Values estimated by a neural network for known or invented materials (not simulated directly).

According to ML-DFT-r2SCAN, Fe₃Si/GaAs(001) has an interface energy E_int of 2.12 J/m2.
At the ML-DFT-r2SCAN level, Hf₂Ni/InGaP₂(001) shows an interface energy E_int of -0.58 J/m2.
According to ML-DFT-r2SCAN, ScSi on In2AsP(110) has an interface energy E_int of -0.22 J/m2.
At the ML-DFT-r2SCAN level, Ti₂Pd₃/GaAs(001) shows an interface energy E_int of 0.45 J/m2.